Machine-learning estimates, not calculations

Within estimated hybrid DFT (HSE06), As on Hf's site next to Fe on Hf's site in HfO2 [Pca21] is found to have a binding energy (As_Hf^1+ + Fe_Hf^1+ ⇌ (As_Hf–Fe_Hf)^2+, isolated defects minus complex) of 0.09 eV.
Within ML-predicted hybrid DFT (HSE06), B incorporated on the Ga sublattice neighboring the Cr interstitial in gallium mononitride is found to have a binding energy (B_Ga^0 + Cr_i^3+ ⇌ (B_Ga–Cr_i)^3+, isolated defects minus complex) of 1.28 eV.
Na incorporated on the Al sublattice neighboring Zr incorporated on the Al sublattice in aluminium nitride was studied in surrogate hybrid DFT (HSE06), where its binding energy (Na_Al^2- + Zr_Al^1+ ⇌ (Na_Al–Zr_Al)^1-, isolated defects minus complex) equals 1.25 eV.
Within ML-predicted hybrid DFT (HSE06), As incorporated on the Si sublattice neighboring Ga incorporated on the O sublattice in quartz (silicon(IV) oxide) [P3_221] is found to have a binding energy (As_Si^1- + Ga_O^1- ⇌ (As_Si–Ga_O)^2-, isolated defects minus complex) of 0.37 eV.
Within ML-predicted hybrid DFT (HSE06), C on O's site next to interstitial vanadium (V, which isn't a vacancy) in theta-Al2O3 [C2/m] is found to have a binding energy (C_O^2- + vanadium_i^1+ ⇌ (C_O–vanadium_i)^1-, isolated defects minus complex) of 2.58 eV.
Hf on Ga's site next to Si on Ga's site in InGaZnO4 [P2/m] (an ordered alloy) was studied in estimated hybrid DFT (HSE06), where its binding energy (neutral defects, isolated defects minus complex) equals -0.13 eV.
Mg on Zr's site next to Se on O's site in monoclinic ZrO2 [P21/c] was studied in ML-estimated hybrid DFT (HSE06), where its binding energy (neutral defects, isolated defects minus complex) equals 2.67 eV.
Sn incorporated on the Si sublattice neighboring a N vacancy in sinoite (disilicon dinitride oxide) was studied in surrogate hybrid DFT (HSE06), where its binding energy (Sn_Si^0 + V_N^0 ⇌ (Sn_Si–V_N)^0, isolated defects minus complex) equals 2.02 eV.
Within estimated hybrid DFT (HSE06), the Li interstitial neighboring the Na interstitial in germanium is found to have a binding energy (Li_i^1+ + Na_i^1+ + 2 e⁻ ⇌ (Li_i–Na_i)^0, isolated defects minus complex) of 0.05 eV.
Within ML-estimated hybrid DFT (HSE06), O incorporated on the Si sublattice neighboring the N interstitial in 4H-carborundum [P6_3mc] is found to have a binding energy (O_Si^0 + N_i^0 ⇌ (O_Si–N_i)^0, isolated defects minus complex) of 2.88 eV.